Output of a DFT surrogate for possibly hypothetical materials (not calculations).

compound	method	remark	result
film of ZnSnF6(01-12) on BiOI(001)	ML-r2SCAN+rVV10 with HSE06 band edges	-	hole barrier from ZnSnF6 into BiOI -4.75 eV
film of MgI2(0001) on rhombohedral Bi2S3(0001)	ML-r2SCAN+rVV10 with HSE06 band edges	-	hole barrier from MgI2 into Bi2S3 -0.43 eV
film of rhombohedral LaAlO3(0001) on InGaZnO4(11-20)	ML-r2SCAN+rVV10 with HSE06 band edges	-	hole barrier from LaAlO3 into InGaZnO4 -0.52 eV
film of ZnGa2O4(111) on Th3N4(0001)	ML-r2SCAN+rVV10 with HSE06 band edges	-	hole barrier from ZnGa2O4 into Th3N4 -2.89 eV
film of InSe(0001) (P-6m2) on Sr2In2O5(100)	ML-r2SCAN+rVV10 with HSE06 band edges	-	hole barrier from InSe into Sr2In2O5 -0.24 eV
film of NaHF2(01-12) on TeO2(100)	ML-r2SCAN+rVV10 with HSE06 band edges	-	hole barrier from NaHF2 into TeO2 -3.35 eV
film of CaGa2As2(10-14) on ilmenite-type CaSnO3(0001)	ML-r2SCAN+rVV10 with HSE06 band edges	-	hole barrier from CaGa2As2 into CaSnO3 5.08 eV
Pnma MgB4(100) on Pbca ZnAs(001)	ML-r2SCAN+rVV10 with HSE06 band edges	-	hole barrier from MgB4 into ZnAs 1.01 eV
film of BaZrO3(100) on InGaAs2(100) [zincblende (110)]	ML-r2SCAN+rVV10 with HSE06 band edges	-	hole barrier from BaZrO3 into InGaAs2 -2.50 eV
film of InN(10-10) on Ag2SeO4(001)	ML-r2SCAN+rVV10 with HSE06 band edges	-	hole barrier from InN into Ag2SeO4 0.45 eV
film of PbBr2(001) on BaSnO3(100), fit 2	ML-r2SCAN+rVV10 with HSE06 band edges	-	hole barrier from PbBr2 into BaSnO3 0.54 eV
film of Ba2ZrO4(110) on trigonal GeO2(10-10)	ML-r2SCAN+rVV10 with HSE06 band edges	-	hole barrier from Ba2ZrO4 into GeO2 1.78 eV
Pnma LaYO3(100) on Cmc21 Si2As2O(010)	ML-r2SCAN+rVV10 with HSE06 band edges	-	hole barrier from LaYO3 into Si2As2O -2.36 eV
film of LiI(110) on Ca2SiO4(100)	ML-r2SCAN+rVV10 with HSE06 band edges	-	hole barrier from LiI into Ca2SiO4 1.46 eV
film of trigonal La2O3(01-11) on NdGaO3(001), fit 2	ML-r2SCAN+rVV10 with HSE06 band edges	4f levels left out	hole barrier from La2O3 into NdGaO3 0.57 eV
film of SnO2(110) on ScVO4(101)	ML-r2SCAN+rVV10 with HSE06 band edges	-	hole barrier from SnO2 into ScVO4 -0.36 eV